Estimated by a model fitted to DFT

Task: estimate the ML-predicted r2SCAN+rVV10 result for a Ti2N(110)/Na2Te(111) stack (remark: this method failed a lab check: work of separation).
Answer: separation work 0.9 J/m2

Q: What does ML-predicted r2SCAN+rVV10 give for a PtSi(100)/PbI2(0001) [4H polytype] stack (remark: this method failed a lab check: work of separation)?
A: The separation work is 0.3 J/m2.

Q: What does ML-predicted r2SCAN+rVV10 give for a Ti3AlN(100)/SrTl(111) stack?
A: The separation work is 1.6 J/m2.

Q: What does ML-predicted r2SCAN+rVV10 give for a Ru(0001)/Ta2C(01-11) stack?
A: The separation work is 4.9 J/m2.

Q: What does ML-predicted r2SCAN+rVV10 give for a Hf3AlN(001)/LaYO3(100) stack (remark: this method failed a lab check: work of separation)?
A: The separation work is 2 J/m2.

Task: estimate the ML-predicted r2SCAN+rVV10 result for a LaRu2(100)/Bi2S3(100) stack (remark: this method failed a lab check: work of separation).
Answer: separation work 1.9 J/m2

Task: estimate the ML-predicted r2SCAN+rVV10 result for a RbLaS2(0001)/Bi2Te3(0001) stack.
Answer: separation work 0.2 J/m2

Q: What does ML-predicted r2SCAN+rVV10 give for a TiSi2(021) [Cmcm]/rhombohedral LaAlO3(10-14) stack (remark: this method failed a lab check: work of separation)?
A: The separation work is 1.4 J/m2.

Task: estimate the ML-predicted r2SCAN+rVV10 result for a Hf2Te(100)/BiI3(0001) stack (remark: this method failed a lab check: work of separation).
Answer: separation work 0.7 J/m2

Task: estimate the ML-predicted r2SCAN+rVV10 result for the Ti-ended Ti5Si3(0001)–Rh(001) interface (remark: this method has passed no lab check, and failed one on pairs that react).
Answer: ideal work of separation (W_sep) 5.6 J/m2

Q: What does ML-predicted r2SCAN+rVV10 give for Pm-3m Mg3NF3(100) on P4/nmm SnO(001)?
A: The separation work is 0.3 J/m2.

Q: What does ML-predicted r2SCAN+rVV10 give for a δ-NbN(100)/ZrCoBi(100) stack (remark: this method failed a lab check: work of separation)?
A: The separation work is 2.1 J/m2.

Task: estimate the ML-predicted r2SCAN+rVV10 result for a TlCl(110)/KMgH3(110) stack.
Answer: separation work 0.7 J/m2

Task: estimate the ML-predicted r2SCAN+rVV10 result for a PtSn(10-11)/cubic TaN(100) stack.
Answer: separation work 2.1 J/m2

Task: estimate the ML-predicted r2SCAN+rVV10 result for La(111) on CaWO4(112) (scheelite structure) (remark: this method failed a lab check: a work of adhesion's change between two substrates).
Answer: ideal work of separation (W_sep) 1.2 J/m2

Task: estimate the ML-predicted r2SCAN+rVV10 result for a CuAu3(100)/Rb2Se(111) stack (remark: this method failed a lab check: work of separation).
Answer: separation work 0.7 J/m2